Machine-learning estimates, not calculations

Crystal & Method & Remark & Result \\
\hline
Immm Nb$_{3}$B$_{4}$(001)/P$\bar{3}$m1 CaMg$_{2}$Sb$_{2}$(0001) stack & surrogate r²SCAN+rVV10 & this method failed a lab check: work of separation & work of separation (WoS) 1.88 J m-2 \\
P6$_{3}$/mmc Ti(10$\bar{1}$0)/Im$\bar{3}$m Nb(110) stack & surrogate r²SCAN+rVV10 & - & work of separation (WoS) 4.24 J m-2 \\
Im$\bar{3}$m W(111)/P6$_{3}$/mmc Na$_{3}$Sb(0001) stack & surrogate r²SCAN+rVV10 & this method failed a lab check: work of separation & work of separation (WoS) 1.26 J m-2 \\
R$\bar{3}$m YOF(0001)/P4/nmm BiOCl(001) stack & surrogate r²SCAN+rVV10 & - & work of separation (WoS) 0.24 J m-2 \\
P3$_{1}$21 IrGe$_{4}$(10$\bar{1}$1)/Fm$\bar{3}$m TaC(100) stack & surrogate r²SCAN+rVV10 & - & work of separation (WoS) 1.87 J m-2 \\
I4$_{1}$/amd Sn(101)/P2$_{1}$/m V$_{2}$O$_{5}$(001) stack & surrogate r²SCAN+rVV10 & this method failed a lab check: work of separation & work of separation (WoS) 0.78 J m-2 \\
Cmcm Hf3AlN(001) on P63/mmc Zr(10-10) & surrogate r²SCAN+rVV10 & - & work of separation (WoS) 3.7 J m-2 \\
Zn(0001) on Sr-ended SrZrO3(101) (orthorhombic perovskite structure) & surrogate r²SCAN+rVV10 & this method failed a lab check: a work of adhesion's change between two substrates & interfacial cleavage energy 0.89 J m-2 \\
P4$_{1}$32 Ta$_{3}$Al$_{2}$C(100)/Pm$\bar{3}$m LiTl(110) stack & surrogate r²SCAN+rVV10 & - & work of separation (WoS) 2.19 J m-2 \\
I4/m Nb$_{21}$S$_{8}$(110)/P6$_{3}$/mmc Os(0001) stack & surrogate r²SCAN+rVV10 & - & work of separation (WoS) 5.07 J m-2 \\
I4$_{1}$/amd WB(001)/Pm$\bar{3}$m CsAu(110) stack & surrogate r²SCAN+rVV10 & this method failed a lab check: work of separation & work of separation (WoS) 1.11 J m-2 \\
Fm$\bar{3}$m ScS(100)/P$\bar{4}$3m Cu$_{3}$TaS$_{4}$(100) stack & surrogate r²SCAN+rVV10 & this method failed a lab check: work of separation & work of separation (WoS) 1.32 J m-2 \\
P4/nmm PbClF(001) on R-3m RbNdSe2(10-11) & surrogate r²SCAN+rVV10 & - & work of separation (WoS) 0.28 J m-2 \\
R$\bar{3}$c Zr$_{3}$O(0001)/Pm$\bar{3}$m Pd$_{3}$Sn(111) stack & surrogate r²SCAN+rVV10 & - & work of separation (WoS) 3.97 J m-2 \\
Fm-3m Cu(110) on P63/mcm Y5Ge3(10-10) & surrogate r²SCAN+rVV10 & - & work of separation (WoS) 3.01 J m-2 \\
Fm$\bar{3}$m HfN(100)/P4$_{2}$/mnm CoF$_{2}$(100) stack & surrogate r²SCAN+rVV10 & this method failed a lab check: work of separation & work of separation (WoS) 2.44 J m-2 \\